amorphous Se72As14Ga14 by an ML model of a learned potential -> density 4.36 g/cm³
Cu5CoF4 [P4/mmm] by ML-r²SCAN -> energy of formation -0.88 eV per atom
ZnSiAsP [Cc, no. 9], Co atom occupying a Zn lattice site, Δμ at the growth limit of lowest defect ΔHf by ML-r2SCAN with HSE06 band edges (remark: further charges may be stable) -> formation energy with Fermi level in mid gap 1.03 eV
BaLa18BeZn2O34 [P4_2mc, no. 105] by ML-r²SCAN -> mean electron mass 5.0 electron masses
magnesium selenate (MgSeO4) [Cmcm, no. 63], (011) surface by ML-r²SCAN -> ionization potential 8.38 eV
amorphous Se79Te21 by ML-r2SCAN+rVV10 (remark: a learned potential made the glass) -> Young's modulus 13.7 GPa
zinc silicon diarsenide (ZnSiAs2) [I-42d, no. 122], Ga atom occupying a Si lattice site by ML-HSE (remark: further charges may be stable) -> transition level above valence band (0/-1) 0.02 eV
Ba2Ca3Ga5Si5 [P-6m2] by ML-r²SCAN -> plasma frequency 3.33 eV
Nb3O [I4mm] by ML-r²SCAN -> shear modulus 80 GPa
Fm-3m Na2S(111) on Cmc21 Mg2PN3(100) by ML-r2SCAN+rVV10 (remark: this method failed a lab check) -> work of separation 0.64 J/m²
LiAs2OsHf4 [P-3, no. 147] by ML-HSE -> estimated band gap 0.00 eV
orthorhombic perovskite-type LaScO3 (010)/Mg (0001) interface by ML-r2SCAN+rVV10 with HSE06 band edges -> electron barrier 1.89 eV